Surrogate-model predictions

diamond cubic Si (Fd-3m), Bi_Si-Fe_i complex / ML-HSE06 (remark: shallow levels aren't counted) / thermodynamic +1/0 level above the valence band: 1.05 eV
wurtzite GaN, substitutional Ca on the Ga sublattice next to a Ge atom occupying a Ga site / ML-predicted HSE06 (remark: shallow levels aren't counted) / transition level above valence band (+1/0): 0.18 eV
α-quartz SiO2, complex of a Ge_Si substitution and Re replacing a Si atom / ML-HSE06 (remark: shallow levels aren't counted) / thermodynamic 0/-1 level above the valence band: 5.97 eV
wurtzite AlN (P63mc), In_Al-V_N complex / surrogate HSE06 (remark: shallow levels aren't counted) / energy of the +2/+1 transition above the valence band top: 0.79 eV
bixbyite Sc2O3, H_i-N_i pair / ML-predicted HSE06 (remark: shallow levels aren't counted) / ε(0/-1) above the valence band maximum: 3.79 eV
rutile GeO2, first-neighbour pair formed by the N-on-O substitution and a single Co interstitial / ML-predicted HSE06 (remark: shallow levels aren't counted) / ε(+2/+1) referenced to the valence band edge: 1.41 eV
m-HfO2, one Cu atom in an interstitial position as a nearest neighbour of an extra N atom between lattice sites / ML-HSE06 (remark: shallow levels aren't counted) / thermodynamic +3/+2 level above the valence band: 1.9 eV
β-Si3N4 (P63/m), single Sn atom replacing Si in the first coordination shell of a single Be interstitial / surrogate HSE06 (remark: shallow levels aren't counted) / ε(+2/0) − E_V: 2.4 eV
As1 Ga1, Ga-site Re paired with vanadium at an interstitial site / ML-predicted DFT-HSE06 (remark: shallow levels aren't counted) / E(2+/+) - E_VBM: 0.25 eV
hafnon (HfSiO4), substitutional lutetium on the silicon sublattice next to a missing oxygen atom / ML-predicted HSE06 (remark: shallow levels aren't counted) / transition level above valence band (0/-1): 4.35 eV
bixbyite In2O3, complex of Be substituting for In and In on the O sublattice at nearest-neighbour separation / surrogate HSE06 (remark: shallow levels aren't counted) / +2/0 level, VBM-referenced: 2.45 eV
CaF2 (Fm-3m), interstitial F next to interstitial Mn / ML-predicted HSE06 (remark: shallow levels aren't counted) / ε(0/-1) referenced to the valence band edge: 6.93 eV